Estimates for ideal, clean interfaces

R-3 MgPdF6(11-20) on R-3m KLaTe2(0001) by estimated r²SCAN+rVV10 -> separation work 0.91 J m-2
MgAu (110)/Sc₅Si₃ (0001) by estimated r²SCAN+rVV10 -> separation work 2.13 J m-2